Machine-learning estimates, not calculations

| Crystal | Symmetry | Case | Theory | Result |
|---|---|---|---|---|
| diamond-cubic Ge | Fd-3m | B on Ge's site next to interstitial C | ML-estimated hybrid DFT (HSE06) | binding energy (positive if they attract) (between neutral defects) 1.47 eV |
| cubic diamond (C) | - | Zn_C–Mg_C complex | ML-predicted hybrid DFT (HSE06) | binding energy (positive if they attract) (Mg_C(0) + Zn_C(-1) → Mg_C–Zn_C(-1)) 5.71 eV |
| α-quartz SiO2 | - | Sc_Si–C_Si complex | surrogate hybrid DFT (HSE06) | binding energy (positive if they attract) (C_Si(0) + Sc_Si(0) → C_Si–Sc_Si(0)) 1.47 eV |
| cubic BAs | - | H_i–W_B complex | estimated hybrid DFT (HSE06) | binding energy (positive if they attract) (W_B(+1) + H_i(0) → W_B–H_i(+1)) 1.56 eV |
| monoclinic Ga2O3 | - | F_i–Mn_Ga complex | ML-predicted hybrid DFT (HSE06) | binding energy (positive if they attract) (Mn_Ga(+1) + F_i(0) → Mn_Ga–F_i(+1)) 0.57 eV |
| wurtzite ZnO | P6_3mc | Be_i–Al_Zn complex | ML-predicted hybrid DFT (HSE06) | binding energy (positive if they attract) (Fermi level at the valence band's top) -1.15 eV |
| monoclinic HfO2 | - | Fe_i–Mg_Hf complex | estimated hybrid DFT (HSE06) | binding energy (positive if they attract) (Mg_Hf(-2) + Fe_i(+3) → Mg_Hf–Fe_i(+1)) 2.58 eV |
| HfZrO4 | Pc | Ga on Zr's site next to Li on Zr's site, an ordered alloy | ML-predicted hybrid DFT (HSE06) | binding energy (positive if they attract) (between neutral defects) 1.14 eV |
| zinc-blende Si0.5Ge0.5 | - | O_i–K_i complex, modeled as an ordered alloy | ML-hybrid DFT (HSE06) | binding energy (positive if they attract) (between neutral defects) 0.35 eV |
| beta-Si3N4 | P6_3/m | Zr_Si–La_Si complex | estimated hybrid DFT (HSE06) | binding energy (positive if they attract) (La_Si(-1) + Zr_Si(-1) → La_Si–Zr_Si(-2)) -0.14 eV |
| wurtzite AlN | P6_3mc | Zr_Al–C_Al complex | surrogate hybrid DFT (HSE06) | binding energy (positive if they attract) (C_Al(-3) + Zr_Al(-1) → C_Al–Zr_Al(-4)) 2.39 eV |
| zinc-blende GaSb | - | Fe_Ga–C_Sb complex | ML-predicted hybrid DFT (HSE06) | binding energy (positive if they attract) (between neutral defects) -0.16 eV |
| zinc-blende GaAs | F-43m | N_i–Al_Ga complex | estimated hybrid DFT (HSE06) | binding energy (positive if they attract) (between neutral defects) 0.33 eV |
| A-La2O3 | - | Cu_i–Be_La complex | ML-predicted hybrid DFT (HSE06) | binding energy (positive if they attract) (Be_La(-1) + Cu_i(-1) → Be_La–Cu_i(-2)) 1.09 eV |
| α-SnO | - | Be_i–La_Sn complex | ML-predicted hybrid DFT (HSE06) | binding energy (positive if they attract) (La_Sn(-1) + Be_i(+2) → La_Sn–Be_i(+1)) 0.88 eV |
| monoclinic ZrO2 | - | Nb_Zr–In_Zr complex | ML-estimated hybrid DFT (HSE06) | binding energy (positive if they attract) (between neutral defects) 3.5 eV |
| 2H-MoS2 | P6_3/mmc | Zr_Mo–P_Mo complex | ML-hybrid DFT (HSE06) | binding energy (positive if they attract) (Fermi level at mid-gap) -0.18 eV |
| CuAu-I ordered InGaAs2 | P-4m2 | B on In's site next to interstitial O, an ordered alloy | estimated hybrid DFT (HSE06) | binding energy (positive if they attract) (between neutral defects) 0.48 eV |
| h-BN | P63/mmc | Ba on B's site next to a vacancy of N | ML-estimated hybrid DFT (HSE06) | binding energy (positive if they attract) (between neutral defects) 6.43 eV |
| 3C-SiC | - | Li_Si–Al_Si complex | ML-hybrid DFT (HSE06) | binding energy (positive if they attract) (Fermi level at the conduction band's bottom) -0.83 eV |
| cubic ZnTe | F-43m | Sc_Zn–C_Te complex | estimated hybrid DFT (HSE06) | binding energy (positive if they attract) (between neutral defects) 2.46 eV |
| rock-salt MgO | - | Zr_Mg–C_O complex | ML-predicted hybrid DFT (HSE06) | binding energy (positive if they attract) (C_O(+4) + Zr_Mg(+2) → C_O–Zr_Mg(+6)) -2.67 eV |
| rutile TiO2 | P4_2/mnm | Ga_Ti–C_O complex | ML-estimated hybrid DFT (HSE06) | binding energy (positive if they attract) (Fermi level at mid-gap) 0.95 eV |
| fluorite CaF2 | - | V_F–Ga_Ca complex | surrogate hybrid DFT (HSE06) | binding energy (positive if they attract) (between neutral defects) 2.15 eV |
| rutile GeO2 | P42/mnm | Ag on Ge's site next to Mg on Ge's site | ML-hybrid DFT (HSE06) | binding energy (positive if they attract) (Fermi level at mid-gap) -0.38 eV |
| diamond cubic Si | - | Mn_i–Pd_Si complex | ML-hybrid DFT (HSE06) | binding energy (positive if they attract) (between neutral defects) 1.56 eV |
| alpha-Al2O3 | R-3c | Ca on Al's site next to Nb on Al's site | ML-estimated hybrid DFT (HSE06) | binding energy (positive if they attract) (Ca_Al(-1) + Nb_Al(-1) → Ca_Al–Nb_Al(-2)) -0.16 eV |
| rhombohedral LaAlO3 | R-3c | V_O–Ge_La complex | surrogate hybrid DFT (HSE06) | binding energy (positive if they attract) (Ge_La(-1) + v_O(+1) → Ge_La–v_O(0)) 0.84 eV |
| zircon (ZrSiO4) | - | N_O–B_Si complex | surrogate hybrid DFT (HSE06) | binding energy (positive if they attract) (between neutral defects) 1.81 eV |
| zircon-type HfSiO4 | - | V_O–C_Hf complex | ML-estimated hybrid DFT (HSE06) | binding energy (positive if they attract) (Fermi level at mid-gap) 1.42 eV |
| zinc-blende GaP | F-43m | H_i–In_Ga complex | estimated hybrid DFT (HSE06) | binding energy (positive if they attract) (In_Ga(0) + H_i(-1) → In_Ga–H_i(-1)) 0.09 eV |
| zinc-blende InP | F-43m | F_P–Cl_P complex | ML-estimated hybrid DFT (HSE06) | binding energy (positive if they attract) (Cl_P(+2) + F_P(0) → Cl_P–F_P(+2)) 0.72 eV |